Estimates for ideal, clean interfaces

formula, functional, remark, result
ε-Ni3N(0001) covered by cubic TiN(100), ML-r2SCAN+rVV10, -, work of separation per unit area 2.7 J/m2
half-Heusler YNiSb(110) covered by orthorhombic KAuO2(001), ML-r2SCAN+rVV10, -, work of separation per unit area 0.4 J/m2
fluorite-type CaF2(111) with a Cu(111) overlayer, ML-r2SCAN+rVV10, this method failed a lab check: a work of adhesion's change between two substrates, interface separation energy 0.4 J/m2
I4/mmm TiGa3(001) on Pmmn Cu3Ge(100), ML-r2SCAN+rVV10, -, work of separation per unit area 2.7 J/m2
P4132 Nb3Al2C(110) on P4/mmm TiAl(101), ML-r2SCAN+rVV10, -, work of separation per unit area 3.6 J/m2
cubic TiCoSb(110) covered by cubic SrMg(111), ML-r2SCAN+rVV10, this method failed a lab check: work of separation, work of separation per unit area 1.9 J/m2
I4/mcm RbN3(100) on F-43m YNiSb(110), ML-r2SCAN+rVV10, -, work of separation per unit area 1.1 J/m2
Fm-3m Yb(111) on I4/mmm MoSi2(101), ML-r2SCAN+rVV10, -, work of separation per unit area 2.6 J/m2
B2 TbZn(110) covered by hexagonal NbAu2(10-11), ML-r2SCAN+rVV10, -, work of separation per unit area 3 J/m2
orthorhombic V3B4(001) covered by tetragonal Zr9S2(001), ML-r2SCAN+rVV10, -, work of separation per unit area 4.5 J/m2
Fm-3m Ca(110) on Fm-3m Ir(100), ML-r2SCAN+rVV10, -, work of separation per unit area 3.7 J/m2
orthorhombic perovskite-type YAlO3(010) with an Y(0001) overlayer, ML-r2SCAN+rVV10, this method failed a lab check: a work of adhesion's change between two substrates, interface separation energy 3.2 J/m2
Co2Si-type Ni2Si(100) with a Ca(111) overlayer, ML-r2SCAN+rVV10, "this method has passed no lab check, and failed one on pairs that react", interface separation energy 2.7 J/m2
monoclinic Pt3Si(11-1) covered by trigonal TiTe2(0001), ML-r2SCAN+rVV10, -, work of separation per unit area 1.1 J/m2
cubic Mo3Ge(110) covered by tetragonal NbTe4(100), ML-r2SCAN+rVV10, -, work of separation per unit area 2.6 J/m2
hexagonal BeO(10-10) covered by rhombohedral Ni3C(01-12), ML-r2SCAN+rVV10, this method failed a lab check: work of separation, work of separation per unit area 1.4 J/m2